{"formula": "melt-quenched amorphous 45ZrO2-31TiO2-24GeO2 (mol%)", "xc": "ML-r²SCAN with HSE06's shift", "remark": "a learned potential made the glass; this method failed a lab check", "predicted band gap energy by the Tauc method [eV]": 4.4}
{"formula": "amorphous Ga49La38Zr13 oxide", "xc": "ML-r²SCAN with HSE06's shift", "remark": "a learned potential made the glass; this method failed a lab check", "predicted band gap energy by the Tauc method [eV]": 4.8}
{"formula": "melt-quenched amorphous B0.57Si0.43O0.513N0.802", "xc": "ML-r²SCAN with HSE06's shift", "remark": "a learned potential made the glass; this method failed a lab check", "predicted band gap energy by the Tauc method [eV]": 4.6}
{"formula": "amorphous As45Sb20Te35", "xc": "ML-r²SCAN with HSE06's shift", "remark": "a learned potential made the glass; this method failed a lab check", "predicted band gap energy by the Tauc method [eV]": 0.6}
{"formula": "amorphous Si82Al18 oxynitride with 50% N", "xc": "ML-r²SCAN with HSE06's shift", "remark": "a learned potential made the glass; this method failed a lab check", "predicted band gap energy by the Tauc method [eV]": 5.2}
{"formula": "a-Ga6In13Nb81", "xc": "ML-r²SCAN with HSE06's shift", "remark": "a learned potential made the glass; this method failed a lab check", "predicted band gap energy by the Tauc method [eV]": 2.7}
{"formula": "melt-quenched amorphous Ge63Nb10Se27", "xc": "ML-r²SCAN with HSE06's shift", "remark": "a learned potential made the glass; this method failed a lab check", "predicted band gap energy by the Tauc method [eV]": 0.7}
{"formula": "melt-quenched amorphous 50ZrO2-43.6TiO2-6.4Sc2O3 (mol%)", "xc": "ML-r²SCAN with HSE06's shift", "remark": "a learned potential made the glass; this method failed a lab check", "predicted band gap energy by the Tauc method [eV]": 4.3}
{"formula": "amorphous Al53Fe47 oxynitride with 40% N", "xc": "ML-r²SCAN with HSE06's shift", "remark": "a learned potential made the glass; this method failed a lab check", "predicted band gap energy by the Tauc method [eV]": 3.5}
{"formula": "melt-quenched amorphous 55.1MgO-27.5Ta2O5-17.4Nb2O5 (mol%)", "xc": "ML-r²SCAN with HSE06's shift", "remark": "a learned potential made the glass; this method failed a lab check", "predicted band gap energy by the Tauc method [eV]": 4.5}
{"formula": "melt-quenched amorphous B0.41Al0.33Si0.26O0.974N0.437", "xc": "ML-r²SCAN with HSE06's shift", "remark": "a learned potential made the glass; this method failed a lab check", "predicted band gap energy by the Tauc method [eV]": 5.4}
{"formula": "melt-quenched amorphous 30Ta2O5-23.8La2O3-40ZrO2-6.2SiO2 (mol%)", "xc": "ML-r²SCAN with HSE06's shift", "remark": "a learned potential made the glass; this method failed a lab check", "predicted band gap energy by the Tauc method [eV]": 5.0}